Approximate values: calculated results with some random noise added.

Going by approximate hybrid DFT (HSE06), the valence band offset (GaAs less Ge) for the GaAs-on-Ge(001) heterojunction should be -0.9 eV.
For a system consisting of the In0.5Ga0.5P/GaAs(001) heterojunction, the approximate hybrid DFT (HSE06) valence band offset (In0.5Ga0.5P less GaAs) is about -0.09 eV.
Using approximate DFT (r2SCAN), we find that the valence band offset (Al0.25Ga0.75As less GaAs) for the Al0.25Ga0.75As/GaAs(001) heterojunction is about -0.10 eV.
For the valence band offset (In0.5Ga0.5As less InP) for the In0.5Ga0.5As/InP(001) heterojunction, the approximate hybrid DFT (HSE06) value is about 0.49 eV.
The approximate DFT (r2SCAN) value of the valence band offset (AlAs less GaAs) for the AlAs/GaAs(001) heterojunction is about -0.54 eV.
The entry for the Si0.5Ge0.5-on-Ge(001) heterojunction (remark: the alloy is an ordered stand-in) records the approximate hybrid DFT (HSE06) valence band offset (Si0.5Ge0.5 less Ge) as about -0.17 eV.
We report the approximate DFT (r2SCAN) valence band offset (Ge less Si) for the interface of Ge on Si(110) as 0.90 eV.
The approximate hybrid DFT (HSE06) functional places the valence band offset (AlN less GaN) for the AlN/GaN(0001) heterojunction at -0.43 eV.
With approximate hybrid DFT (HSE06), the valence band offset (Si0.5Ge0.5 less Si) for the interface of Si0.5Ge0.5 on Si(110) (remark: the alloy is an ordered stand-in) is 0.36 eV.
With the approximate hybrid DFT (HSE06) functional, the valence band offset (GaP less Si) for the GaP-on-Si(001) heterojunction works out to -0.66 eV.
The approximate hybrid DFT (HSE06) result for the valence band offset (Ge less Si0.25Ge0.75) of the interface of Ge on Si0.25Ge0.75(001) (remark: the alloy is an ordered stand-in) is about 0.2 eV.
When the In0.5Ga0.5P/GaAs(001) heterojunction is treated with approximate hybrid DFT (HSE06), the valence band offset (In0.5Ga0.5P less GaAs) is -0.2 eV.
